(2-1-16) HfBe4W3N12 surface [R-3]
functional: ML-r2SCAN+rVV10
specific surface energy: 1.55 J/m2

(20-1) Na8Sb4O17 surface [Cm]
functional: ML-r²SCAN
specific surface energy: 0.49 J/m2